These calculated values have been blurred a little, so none is exact

Crystal  Symmetry  Case  Functional  Remark  Result
HfO2  Pca21  Mg migration by the interstitial mechanism, polar orthorhombic, charge +2  approximate r2SCAN  -  diffusion barrier (along [0 0 1]) 2.56 eV
Sc2O3  Ia-3  interstitial Ni atom in the +2 charge state, bixbyite, unpaired electrons: 2  approximate r2SCAN  -  activation energy for migration (in all three dimensions) 1.71 eV
TaC  -  vacancy-mediated Ge_Ta (V_Ta partner), rock-salt  approximate r2SCAN  The lowest form has the vacancy as far from the guest as the definition allows, so they may repel, and be kept together only by the definition  migration barrier (in all three dimensions) 4.1 eV
GeO2  P3121  Zr(i) carrying total charge +2, α-quartz  approximate r2SCAN  At the highest saddle the closed shell isn't the lowest electronic state  migration barrier (along [0 0 1]) 1.55 eV
GaAs  F-43m  Hf_int^+1, zinc-blende, unpaired electrons: 3  approximate r2SCAN  The search reached its limit of time before it had tried every likely hop, so a lower path is likelier than usual; If the spin changes on the way, to 1 unpaired electrons, the barrier in r2SCAN could be as low as 0.88 eV  hopping barrier for long-range diffusion (in all three dimensions) 2.07 eV
3C-SiC  -  Au interstitial, q = +1  approximate HSE06  -  migration barrier (in all three dimensions) 1.87 eV
zinc-blende ZnSe  -  Sb_i with charge +3  approximate HSE06  -  migration energy (in all three dimensions) 0.26 eV
BN  P63/mmc  Cl migration by the interstitial mechanism, hexagonal, charge -1  approximate r2SCAN  -  migration barrier (within the (0 0 1) plane) 0.38 eV
SiGe  F-43m  vanadium migration by the interstitial mechanism, ordered zinc-blende, charge 0, unpaired electrons: 1  approximate r2SCAN meta-GGA  If the spin changes on the way, to 5 unpaired electrons, the barrier in r2SCAN could be as low as 0.89 eV; If the spin changes on the way, to 5 unpaired electrons, the barrier in HSE06 could be as low as 0.68 eV; If the spin changes on the way, to 3 unpaired electrons, the barrier in r2SCAN could be as low as 1.07 eV; If the spin changes on the way, to 3 unpaired electrons, the barrier in HSE06 could be as low as 0.86 eV  three-dimensional migration energy 0.91 eV
Pt  Fm-3m  Pt-site In with an adjacent Pt vacancy, fcc  approximate r2SCAN  -  migration enthalpy (in all three dimensions) 1.37 eV
InP  -  Se_P bound to a nearest-neighbour P vacancy with charge +2, zinc-blende  approximate r2SCAN  The guest and the vacancy have formal charges of one sign, so they may repel, and be kept together only by the definition  migration barrier (in all three dimensions) 2.52 eV
CaF2  Fm-3m  O_F bound to a nearest-neighbour F vacancy in the 0 charge state, fluorite-type  approximate r2SCAN  -  long-range migration barrier (in all three dimensions) 0.78 eV
Ge  Fd-3m  W(i) with charge +1, diamond-cubic, unpaired electrons: 1  approximate r2SCAN  The search reached its limit of time before it had tried every likely hop, so a lower path is likelier than usual; If the spin changes on the way, to 3 unpaired electrons, the barrier in r2SCAN in the smaller cell could be as low as 0.66 eV  migration energy (in all three dimensions) 0.59 eV
Si2N2O  -  Fe on interstitial sites in charge state 0, orthorhombic, unpaired electrons: 2  approximate r2SCAN  -  migration barrier (along [0 0 1]) 0.89 eV
Y<sub>2</sub>O<sub>3</sub>  Ia-3, #206  migration of the vanadium interstitial, bixbyite, +2 charge state, unpaired electrons: 3  approximate DFT (r2SCAN)  -  energy barrier for three-dimensional migration 2.01 eV
ZnS  -  Cu substituting Zn and migrating via a Zn vacancy with charge -2, zinc-blende, unpaired electrons: 1  approximate r2SCAN  -  migration energy (in all three dimensions) 1.39 eV
Si  Fd-3m  indium migration by the vacancy mechanism, diamond-cubic, on Si's site, paired with a vacancy of Si, charge 0, unpaired electrons: 1  approximate r2SCAN  -  activation energy for migration (in all three dimensions) 2.2 eV
Al2O3  -  Sn interstitial carrying total charge 0, corundum  approximate HSE06  In r2SCAN a form with the displaced host atom further from the guest, or the host further rearranged, lies up to 0.4 eV below the lowest compact form  rate-limiting migration barrier (in all three dimensions) 2.17 eV
InGaAs2  P-4m2  +2 state of the Mn interstitial, ordered zinc-blende, unpaired electrons: 5  approximate r2SCAN  -  migration barrier (within the (0 0 1) plane) 0.7 eV
Rh  Fm-3m  Al substituting Rh and migrating via a Rh vacancy, fcc  approximate r2SCAN  -  energy barrier for diffusion (excluding formation) (in all three dimensions) 1.92 eV